# Predictions of a model fitted to DFT

BaAg6In4 (space group P-6) by ML-DFT-r2SCAN (remark: probably metallic, and in good metals electrons carry most of the heat) → κ_min 0.420 W/(m·K)
LaRh₂Ga (space group #194) by ML-DFT-r2SCAN (remark: probably metallic, and in good metals electrons carry most of the heat) → κ_min 0.657 W/(m·K)
Sr7PbIr2O12 (space group R32) by ML-DFT-r2SCAN → κ_min 0.96 W/(m·K)
Ca₅SnSe₆ (space group #12) by ML-DFT-r2SCAN → κ_min 0.671 W/(m·K)
ScNi4Si (space group P63/mmc) by ML-DFT-r2SCAN (remark: probably metallic, and in good metals electrons carry most of the heat) → κ_min 1.39 W/(m·K)
YZrZn₃Ni₄Pt (space group #166) by ML-DFT-r2SCAN (remark: probably metallic, and in good metals electrons carry most of the heat) → κ_min 0.84 W/(m·K)
CaIr₃Ta₂ (space group #191) by ML-DFT-r2SCAN (remark: probably metallic, and in good metals electrons carry most of the heat) → κ_min 0.738 W/(m·K)
La₄In₃RuSi₄ (space group #115) by ML-DFT-r2SCAN (remark: probably metallic, and in good metals electrons carry most of the heat) → κ_min 0.617 W/(m·K)
Zr₁₀SnNi₆ (space group #162) by ML-DFT-r2SCAN (remark: probably metallic, and in good metals electrons carry most of the heat) → κ_min 0.753 W/(m·K)
MnAg₃Zn₄ (space group #123) by ML-DFT-r2SCAN (remark: probably metallic, and in good metals electrons carry most of the heat) → κ_min 0.711 W/(m·K)
CaCoMg3 (space group I4/mmm) by ML-DFT-r2SCAN (remark: probably metallic, and in good metals electrons carry most of the heat) → κ_min 0.777 W/(m·K)
Y₃Au₄Ge₂Al₂ (space group #71) by ML-DFT-r2SCAN (remark: probably metallic, and in good metals electrons carry most of the heat) → κ_min 0.678 W/(m·K)
Pd₁₀PtAu (space group #139) by ML-DFT-r2SCAN (remark: probably metallic, and in good metals electrons carry most of the heat) → κ_min 0.767 W/(m·K)
Eu₂Ni₁₂Ge₇ (space group #174) by ML-DFT-r2SCAN (remark: probably metallic, and in good metals electrons carry most of the heat) → κ_min 0.93 W/(m·K)
AgNi₂GaS₄ (space group #121) by ML-DFT-r2SCAN → κ_min 0.722 W/(m·K)
Y₂InAl₂ (space group #127) by ML-DFT-r2SCAN (remark: probably metallic, and in good metals electrons carry most of the heat) → κ_min 0.757 W/(m·K)
Ho₄B₃P₄ (space group #2) by ML-DFT-r2SCAN (remark: probably metallic, and in good metals electrons carry most of the heat) → κ_min 0.95 W/(m·K)
BaSr₂MnTe₄ (space group #63) by ML-r2SCAN+rVV10 → κ_min 0.336 W/(m·K)
Ge₉O₁₇ (space group #2) by ML-r2SCAN+U → κ_min 1.71 W/(m·K)
Ca2Ni3CdAs4 (space group P-4m2) by ML-DFT-r2SCAN (remark: probably metallic, and in good metals electrons carry most of the heat) → κ_min 0.782 W/(m·K)
Al6TeO12 (space group R-3) by ML-DFT-r2SCAN → κ_min 2.65 W/(m·K)
MgPbF₆ (space group #148) by ML-r2SCAN+U → κ_min 0.761 W/(m·K)
CaMo₂O₂(PO₄)₂ (space group #15) by ML-r2SCAN+U → κ_min 1.51 W/(m·K)
Pb₂CdUO₈ (space group #65) by ML-DFT-r2SCAN → κ_min 0.89 W/(m·K)
Mn4Ni3GeSbAu3 (space group P21/m) by ML-DFT-r2SCAN (remark: probably metallic, and in good metals electrons carry most of the heat) → κ_min 0.691 W/(m·K)
Se₁₂H₁₂CaN₂O₆V₂ (space group #2) by ML-r2SCAN+rVV10 → κ_min 0.534 W/(m·K)
Sc₃Sr₂Al₄ (space group #12) by ML-DFT-r2SCAN (remark: probably metallic, and in good metals electrons carry most of the heat) → κ_min 0.779 W/(m·K)
Cr(CH4N2O)2(OCN)2 (space group P-1) by ML-r2SCAN+rVV10 → κ_min 1.17 W/(m·K)
ScCo₂SiSbRh₂ (space group #136) by ML-DFT-r2SCAN (remark: probably metallic, and in good metals electrons carry most of the heat) → κ_min 1.11 W/(m·K)
Sr₃In₅ (space group #63) by ML-DFT-r2SCAN (remark: probably metallic, and in good metals electrons carry most of the heat) → κ_min 0.443 W/(m·K)
Ag₄NP₁₀ (space group #160) by ML-DFT-r2SCAN (remark: probably metallic, and in good metals electrons carry most of the heat) → κ_min 0.717 W/(m·K)
H₂₈Au₂C₂₄SeCl₆ (space group #1) by ML-r2SCAN+rVV10 → κ_min 0.668 W/(m·K)